compound, symmetry, method, remark, result
cubic LaSn₃(110)/tetragonal InGaP₂(100) [zincblende (110)], -, ML-r²SCAN+rVV10 with HSE06 band edges, this method failed a lab check, n-type SBH 0.97 eV
calcium copper zirconium oxide Ca₃Cu₄ZrO₈, C2/m, ML-HSE06 hybrid DFT, -, E_f -2.07 eV atom⁻¹